Machine-learning estimates, not calculations

Formula  Symmetry  Case  Theory  Migration barrier [eV]
SiC  P63mc  H migration by the vacancy mechanism, 4H, on C's site, paired with a vacancy of C, charge -1  estimated DFT-r2SCAN  3.17
Si (silicon)  -  Ni interstitial migration, doubly positive  surrogate DFT-r2SCAN  0.53